{"formula": "ZrWCoSi metallic glass (atomic ratio Zr:W:Co:Si = 72:7:3:18)", "xc": "ML-r2SCAN", "remark": "a learned potential made the glass", "ρ [g/cm3]": 6.92}
{"formula": "a-MgTeS (atomic ratio Mg:Te:S = 13:71:16)", "xc": "ML-r²SCAN+rVV10", "remark": "a learned potential made the glass", "ρ [g/cm3]": 5.09}
{"formula": "a-Ti17.8Bi9.8Zr7.3O65", "xc": "ML-r²SCAN+rVV10", "remark": "a learned potential made the glass", "ρ [g/cm3]": 5.88}
{"formula": "a-Hf–B–Si–O–N (21 at.% Hf, 10.7 at.% B, 3.9 at.% Si, 61.1 at.% O and 3.2 at.% N)", "xc": "ML-r²SCAN+rVV10", "remark": "a learned potential made the glass", "ρ [g/cm3]": 6.83}
{"formula": "a-Ta12.4Ti12La5Ba4O66.6", "xc": "ML-r²SCAN+rVV10", "remark": "a learned potential made the glass", "ρ [g/cm3]": 6.13}
{"formula": "amorphous Ta77Ca23 oxide", "xc": "ML-r²SCAN+rVV10", "remark": "a learned potential made the glass", "ρ [g/cm3]": 6.95}
{"formula": "a-ZnTeS (atomic ratio Zn:Te:S = 10:82:8)", "xc": "ML-r²SCAN+rVV10", "remark": "a learned potential made the glass", "ρ [g/cm3]": 5.49}
{"formula": "a-Si19Sr16.6Al4O60.5", "xc": "ML-r²SCAN+rVV10", "remark": "a learned potential made the glass", "ρ [g/cm3]": 3.46}
{"formula": "a-Al–P–Sr–Ba–O–N (18.6 at.% Al, 12.8 at.% P, 7.9 at.% Sr, 2.1 at.% Ba, 35.7 at.% O and 22.8 at.% N)", "xc": "ML-r²SCAN+rVV10", "remark": "a learned potential made the glass", "ρ [g/cm3]": 3.50}
{"formula": "a-Sn20.7Te7.2Al6.5O65.6", "xc": "ML-r²SCAN+rVV10", "remark": "a learned potential made the glass", "ρ [g/cm3]": 5.83}
{"formula": "a-Nb16.2Si11.6Ti2.8O69.4", "xc": "ML-r²SCAN+rVV10", "remark": "a learned potential made the glass", "ρ [g/cm3]": 3.39}
{"formula": "a-AsSbTeSe (atomic ratio As:Sb:Te:Se = 23:4:59:14)", "xc": "ML-r²SCAN+rVV10", "remark": "a learned potential made the glass", "ρ [g/cm3]": 5.40}
{"formula": "amorphous Si57Zr20Sr17Hf6 oxide", "xc": "ML-r²SCAN+rVV10", "remark": "a learned potential made the glass", "ρ [g/cm3]": 3.69}
{"formula": "a-GeSbSeS (atomic ratio Ge:Sb:Se:S = 11:27:11:51)", "xc": "ML-r²SCAN+rVV10", "remark": "a learned potential made the glass", "ρ [g/cm3]": 3.86}
{"formula": "amorphous Pb83Zn17 oxide", "xc": "ML-r²SCAN+rVV10", "remark": "a learned potential made the glass", "ρ [g/cm3]": 7.85}
{"formula": "amorphous Si66B34 oxynitride with 17% N", "xc": "ML-r²SCAN+rVV10", "remark": "a learned potential made the glass", "ρ [g/cm3]": 2.18}